1. Mg15 Ni1 S16 (space group Im-3m, no. 229), (110) slab, from the bulk band edges: ML-r²SCAN+rVV10 IP 5.6 eV
2. BeGeAs2 (space group I-42d), (110) surface, from the bulk band edges: ML-HSE06 IP 5.4 eV
3. Be1 Hg1 Se2 (space group Pna21, no. 33), (010) slab, from the bulk band edges: ML-r²SCAN IP 5.8 eV
4. Np2Nb2TlBr11 (space group Pmma), (001) surface, from the bulk band edges: ML-HSE06 IP 5.4 eV
5. BeTe (space group F-43m), (100) surface, from the bulk band edges: ML-r²SCAN IP 5.3 eV
6. Mo1 Ni3 O6 (space group C2/m, no. 12), (11-1) slab, from the bulk band edges: ML-r²SCAN+U IP 6.3 eV
7. Ag1 Ca2 Se4 Y1 (space group P2/m, no. 10), (10-1) slab, from the bulk band edges: ML-HSE06 IP 4.9 eV
8. Cr3 K8 O16 W1 (space group Pmmm, no. 47), (011) slab, from the bulk band edges: ML-r²SCAN IP 5.4 eV